Output of a DFT surrogate for materials that may not exist (not simulated directly):

cubic PbF2(111)/tetragonal Ba2PbO4(110) interface
functional: ML-r²SCAN+rVV10
remark: this method failed a lab check
work of separation: 1.00 J/m²

amorphous Se52Te31Ge17
functional: ML-r²SCAN with HSE06's shift
remark: a learned potential made the glass; this method failed a lab check
predicted Tauc gap: 1.11 eV

rhombohedral RbSmS2(10-14)/rhombohedral LaAlO3(01-12) interface
functional: ML-r²SCAN+rVV10
remark: this method failed a lab check
work of separation: 1.05 J/m²

Y5Co2O12 (yttrium cobalt oxide) in P1, (12-2) facet, from the bulk band edges
functional: ML-DFT-HSE06
ionization energy: 6.44 eV

Ti3C2Cl2/ML GaSe junction
functional: ML-r²SCAN+rVV10 with HSE06 band edges
remark: this method failed a lab check
electron barrier: 1.24 eV

Y5Hf2Ti3Cl5O15 in P-1
functional: ML-DFT-HSE06
predicted band gap: 4.22 eV

RbBiTeS in P1
functional: ML-DFT-HSE06
predicted band gap: 1.61 eV

cubic LaCd(110) contact on orthorhombic Pb2OClF(001), lattice match 4
functional: ML-r²SCAN+rVV10 with HSE06 band edges
remark: this method failed a lab check
electron barrier: 0.26 eV